{"formula": "AlP₀.₃₁₂₅As₀.₆₈₇₅/Ga₀.₃₁₂₅Al₀.₆₈₇₅As heterojunction on GaAs(001)", "xc": "ML-HSE06+SOC", "remark": "this method failed a lab check", "valence band lineup (AlAs₀.₆₈₇₅P₀.₃₁₂₅ measured from Al₀.₆₈₇₅Ga₀.₃₁₂₅As) [eV]": -0.3}
{"formula": "AlSb₀.₅As₀.₅/In₀.₁₈₇₅Al₀.₈₁₂₅As₀.₇₅Sb₀.₂₅ heterojunction on InP(001)", "xc": "ML-HSE06+SOC", "remark": "this method failed a lab check", "valence band lineup (AlAs₀.₅Sb₀.₅ measured from In₀.₁₈₇₅Al₀.₈₁₂₅As₀.₇₅Sb₀.₂₅) [eV]": 0.1}
{"formula": "GaP₀.₆₈₇₅As₀.₃₁₂₅/In₀.₁₈₇₅Al₀.₈₁₂₅As₀.₄₃₇₅P₀.₅₆₂₅ heterojunction on In₀.₆₂₅Ga₀.₃₇₅P(001)", "xc": "ML-HSE06+SOC", "remark": "this method failed a lab check", "valence band lineup (GaAs₀.₃₁₂₅P₀.₆₈₇₅ measured from In₀.₁₈₇₅Al₀.₈₁₂₅As₀.₄₃₇₅P₀.₅₆₂₅) [eV]": 0.5}
{"formula": "Al₀.₆₂₅Ga₀.₃₇₅As₀.₈₇₅Sb₀.₁₂₅/Zn₀.₉₃₇₅Hg₀.₀₆₂₅Se heterojunction on GaAs(001)", "xc": "ML-HSE06+SOC", "remark": "this method failed a lab check", "valence band lineup (Al₀.₆₂₅Ga₀.₃₇₅As₀.₈₇₅Sb₀.₁₂₅ measured from Hg₀.₀₆₂₅Zn₀.₉₃₇₅Se) [eV]": 0.8}